Machine-learning estimates, not calculations

When a gallium atom occupying an aluminum site paired with a niobium atom occupying an aluminum site in α-Al2O3 is calculated with ML-predicted HSE06 (remark: shallow levels aren't counted), the distance of the 0/-1 level below the conduction band is 1.24 eV.
We ran estimated HSE06 on C on the Si sublattice paired with the Sr-on-C substitution at nearest-neighbour distance in 3C-SiC (remark: shallow levels aren't counted) and found that its +2/+1 thermodynamic level below the CBM is 1.5 eV.
We ran estimated HSE06 on the C_i-Ga_i pair in β-Ga2O3 (remark: shallow levels aren't counted) and found that its E_C − ε(+4/+3) is 2.43 eV.
When F on Se's site next to interstitial Cr in 2H-WSe2 is calculated with ML-estimated HSE06 (remark: shallow levels aren't counted), the depth of the +1/0 level below the CBM is 0.24 eV.